According to ML-DFT (r2SCAN), BaNbSbO6 in P-31c, no. 163 (at a temperature of 300 K) has an isotopically pure lattice thermal conductivity of 4 W/(m K).

At the ML-r²SCAN+rVV10 level, Rb3YSb2Se6 in C2/m, no. 12 (at a temperature of 300 K) shows an isotopically pure lattice thermal conductivity of 1.1 W/(m K).

At the ML-DFT (r2SCAN) level, K3In(BO3)2 in P2, no. 3 (at a temperature of 300 K) shows an isotopically pure lattice thermal conductivity of 1.1 W/(m K).

At the ML-DFT (r2SCAN) level, ZnAlAsSe in R3m, no. 160 (temperature: 300) shows a mean lattice thermal conductivity with one isotope of each element at 300 K by the Boltzmann equation in r2SCAN of 20 W/(m K).

According to ML-r²SCAN+rVV10, PtTi11S24 in P-31m, no. 162 (temperature: 300) has a mean lattice thermal conductivity with one isotope of each element at 300 K by the Boltzmann equation in r2SCAN of 3 W/(m K).

According to ML-DFT (r2SCAN), SrGa2Fe2Sb2O12 in P-1, no. 2 (at a temperature of 300 K) has an isotopically pure lattice thermal conductivity of 5 W/(m K).

At the ML-r²SCAN+rVV10 level, BiAuSe3 in Pnma, no. 62 (temperature: 300) shows a mean lattice thermal conductivity with one isotope of each element at 300 K by the Boltzmann equation in r2SCAN of 1.8 W/(m K).

According to ML-r²SCAN+rVV10, Cd2CaSe2Te in Cmc21 has a mean lattice thermal conductivity with one isotope of each element at 300 K by the Boltzmann equation in r2SCAN of 1.5 W/(m K).

At the ML-r²SCAN+rVV10 level, K4Sm2Y4U2Te3S12 in P-1 (at 300 K) shows an isotopically pure lattice thermal conductivity of 1.9 W/(m K).

According to ML-r²SCAN+U, LaCu2O4 in C2/c, no. 15 (at a temperature of 300 K) has an isotopically pure lattice thermal conductivity of 12 W/(m K).

At the ML-r²SCAN+U level, Sc2ZnTeO6 in Cmme (at 300 K) shows an isotopically pure lattice thermal conductivity of 5 W/(m K).

At the ML-r²SCAN+rVV10 level, Cs3As6P in P-1, no. 2 shows a mean lattice thermal conductivity with one isotope of each element at 300 K by the Boltzmann equation in r2SCAN of 0.4 W/(m K).

At the ML-r²SCAN+U level, Cs2HgF4 in I4/mmm, no. 139 (at a temperature of 300 K) shows an isotopically pure lattice thermal conductivity of 0.8 W/(m K).

At the ML-DFT (r2SCAN) level, Rb5OIBr2 in Immm, no. 71 (at a temperature of 300 K) shows an isotopically pure lattice thermal conductivity of 0.4 W/(m K).

At the ML-r²SCAN+rVV10 level, PuF2Br2 in P4/m, no. 83 shows a mean lattice thermal conductivity with one isotope of each element at 300 K by the Boltzmann equation in r2SCAN of 2.0 W/(m K).

According to ML-DFT (r2SCAN), Tb(SeO3)Br in Pnma, no. 62 (at a temperature of 300 K) has an isotopically pure lattice thermal conductivity of 1.6 W/(m K).